| Formula | Symmetry | System | Theory | Remark | Result |
|---|---|---|---|---|---|
| junction between SrZrO3 and KNb0.75Sb0.25O3, pseudomorphic on PbZr0.75Sn0.25O3(001) | - | - | an ML model of a dielectric-dependent hybrid with spin–orbit coupling | this method failed a lab check | VBM of SrZrO3 relative to KNb0.75Sb0.25O3 -0.51 eV |
| amorphous Ta50Al26La19Si5 oxide | - | - | an ML model of a learned potential | - | mass density (ρ) 6.09 g/cm^3 |
| triclinic Sr3Nb3As2O14 | P-1 | - | ML-r2SCAN | - | shear modulus 36.9 GPa |
| AlAs0.125Sb0.875/In0.1875Al0.625Ga0.1875As0.375Sb0.625 on In0.8125Ga0.1875As(001) | - | - | ML-HSE06 with spin–orbit coupling | this method failed a lab check | VBM of AlAs0.125Sb0.875 relative to In0.1875Al0.625Ga0.1875As0.375Sb0.625 0.00 eV |
| hexagonal KPdSb | P-6m2 | - | ML-r²SCAN+rVV10 | - | formation energy from the elements -0.47 eV per atom |
| monoclinic AuInSe | P21/c | - | ML-r2SCAN | - | ε_∞ 15.7 |
| Y2(SeO4)3 | Pbcn | - | ML-r²SCAN and HSE06 | - | ε_∞ 2.42 |
| tetragonal Cd2SnSiAs4 | I-4 | In at the Cd position (In_Cd) | an ML model of the study of a defect (r²SCAN+rVV10, against HSE06's band edges) | further charges may be stable | defect formation energy (DFE) with E_F at the center of the band gap, under defect-favoring growth conditions 0.02 eV |
| trigonal CsKLa2Th5Sb8 | P-3m1 | - | ML-HSE06 | - | predicted electronic band gap 0.00 eV |
| KF(100)/BaMg2P2(10-11) interface | - | - | ML-r²SCAN+rVV10 | this method failed a lab check | ideal work of separation (W_sep) 0.52 J/m2 |
| Pd(111)/CaTiO3(100) (orthorhombic perovskite type) interface | - | - | ML-r²SCAN+rVV10 with HSE06 band edges | - | electron Schottky barrier 0.63 eV |
| glassy In2O3-ZnO-SnO2 (25.8 mol% In2O3 and 25.2 mol% SnO2, balance ZnO) | - | - | ML-r²SCAN+rVV10 | a learned potential made the glass | ΔE_form -1.70 eV per atom |
| hexagonal C8H8BrClO2 | P63 | - | ML-r²SCAN+rVV10 | - | average electron effective mass 5.7 m0 |
| monoclinic Ca4SnCeO8 | P2/m | - | ML-r2SCAN | - | formation energy from the elements -3.05 eV per atom |
| Mg4HgSe5 | R3m | - | ML-r2SCAN | - | predicted electronic band gap 1.25 eV |
| rhombohedral bismuth scandium oxide | R3c | - | ML-r2SCAN | - | total (electronic + ionic) dielectric constant 35.1 |
| monoclinic ethanenitrile | P21/c | neutral H-site vacancy (V_H), H-rich | ML-r²SCAN+rVV10 | - | ΔE_f 2.09 eV |
| triclinic Cs2Rb3KTa2O8 | P1 | - | ML-PBE0 | - | ε_∞ 2.49 |
| tetragonal Sc2WO6 | P42/mnm | interstitial H (H_i) | ML-HSE06 | further charges may be stable | E(1+/0) - E_VBM 3.30 eV |
| amorphous Nb57Cu27Si16 oxide | - | - | ML-r²SCAN with HSE06's shift | a learned potential made the glass; this method failed a lab check | predicted Tauc gap 4.05 eV |
| amorphous SiO2/HfO2 gate stack with 75% Sn–25% Zr oxide dipole layer | - | - | ML-r2SCAN | a learned potential made the glass; this method failed a lab check; the HfO2 is largely crystalline | ΔVt -0.057 V |
| monoclinic Ca2YNaTe4 | P2/m | - | ML-r²SCAN+rVV10 | - | effective mass of holes 0.62 m0 |
| monoclinic La2Nb2N3 | C2/m | - | ML-r2SCAN | - | formation energy from the elements -1.32 eV per atom |
| Ni(111) contact to single-layer HfSe2 | - | - | ML-r²SCAN+rVV10 with HSE06 band edges | this method failed a lab check | electron Schottky barrier 0.23 eV |